Estimates for ideal, clean interfaces

cubic MgPd(110) on hexagonal Ru2B3(10-10) by ML-estimated r²SCAN+rVV10 -> work of separation 3.19 J/m²
C2/m NbAs2(20-1) on P63/mmc Hf(10-10) by ML-estimated r²SCAN+rVV10 -> work of separation 3.71 J/m²
tetragonal Hf2Ge(211) on α-MoGe2(100) by ML-estimated r²SCAN+rVV10 -> work of separation 3.38 J/m²
cubic RbBr(100) on orthorhombic Ca2Sn(100) by ML-estimated r²SCAN+rVV10 -> work of separation 0.6 J/m²
bcc Ta(100) on rhombohedral KNdTe2(0001) by ML-estimated r²SCAN+rVV10 (remark: this method failed a lab check: work of separation) -> work of separation 0.37 J/m²
P63/mmc Ru(0001) on R3m GeTe(11-20) by ML-estimated r²SCAN+rVV10 (remark: this method failed a lab check: work of separation) -> work of separation 2.66 J/m²
R-3m NaHoS2(10-14) on Amm2 BaTiO3(100) by ML-estimated r²SCAN+rVV10 -> work of separation 1.65 J/m²
cubic BaNbO3(110) on trigonal Sc2C(10-10) by ML-estimated r²SCAN+rVV10 -> work of separation 1.99 J/m²
CsCl-type LiTl(110) on cubic RbGeI3(110) by ML-estimated r²SCAN+rVV10 (remark: this method failed a lab check: work of separation) -> work of separation 0.42 J/m²
bcc Cr(100) on hexagonal Ta3AlC2(0001) by ML-estimated r²SCAN+rVV10 -> work of separation 3.76 J/m²
cubic ZrRh3(110) on orthorhombic CaAg(001) by ML-estimated r²SCAN+rVV10 -> work of separation 3.04 J/m²
P63/mmc Mo2GaC(0001) on Fddd TiSi2(001) by ML-estimated r²SCAN+rVV10 -> work of separation 4.79 J/m²
fcc Pt(110) on fcc Au(110) by ML-estimated r²SCAN+rVV10 -> work of separation 3.86 J/m²
hexagonal TiB2(10-11) on MAX-phase Zr2InN(0001) by ML-estimated r²SCAN+rVV10 -> work of separation 4.53 J/m²
Im-3m V(110) on Pm-3m HoTl(100) by ML-estimated r²SCAN+rVV10 -> work of separation 3.26 J/m²
monoclinic Ni3Sn4(100) on monoclinic Ti8Se3(001) by ML-estimated r²SCAN+rVV10 -> work of separation 2.8 J/m²
cubic TiRu(111) on rhombohedral BiI3(0001) by ML-estimated r²SCAN+rVV10 (remark: this method failed a lab check: work of separation) -> work of separation 1.44 J/m²
tetragonal CoSn2(100) on fcc Ag(111) by ML-estimated r²SCAN+rVV10 -> work of separation 1.57 J/m²
rhombohedral RbTmS2(10-14) on α-Mg3Sb2(0001) by ML-estimated r²SCAN+rVV10 -> work of separation 0.9 J/m²
Cmcm ScGe2(010) on P21/m HfS3(001) by ML-estimated r²SCAN+rVV10 (remark: this method failed a lab check: work of separation) -> work of separation 1.92 J/m²
hexagonal NbN(10-11) on hexagonal NiSb(10-10) by ML-estimated r²SCAN+rVV10 -> work of separation 2.47 J/m²
C15 NdPt2(100) on rhombohedral Sb(0001) by ML-estimated r²SCAN+rVV10 -> work of separation 1.73 J/m²
cubic C(110) on monoclinic BiO2(111) by ML-estimated r²SCAN+rVV10 -> work of separation 2.84 J/m²
rhombohedral RbHoSe2(0001) on rock-salt MgO(100) by ML-estimated r²SCAN+rVV10 -> work of separation 0.18 J/m²
cubic Ag2O(110) on TiSi2-type RuAl2(111) by ML-estimated r²SCAN+rVV10 -> work of separation 3.76 J/m²
P63/mmc Be(10-10) on I41/a BaMoO4(101) by ML-estimated r²SCAN+rVV10 (remark: this method failed a lab check: work of separation) -> work of separation 1.01 J/m²
orthorhombic Cu2GeTe3(101) on WC-type ZrTe(10-10) by ML-estimated r²SCAN+rVV10 -> work of separation 0.46 J/m²
I4/mmm XeF2(101) on P3121 Te(10-10) by ML-estimated r²SCAN+rVV10 -> work of separation 0.2 J/m²
Pm-3m ZrRu(110) on P63/m Nb3S4(10-10) by ML-estimated r²SCAN+rVV10 -> work of separation 2.55 J/m²
rhombohedral NaRhO2(0001) on rhombohedral Ba3Nb2O8(0001) by ML-estimated r²SCAN+rVV10 -> work of separation 1.56 J/m²
trigonal Ti6O(0001) on cubic LuS(100) by ML-estimated r²SCAN+rVV10 -> work of separation 2.28 J/m²
cubic HfRu(110) on hexagonal Nb2AlC(0001) by ML-estimated r²SCAN+rVV10 -> work of separation 4.71 J/m²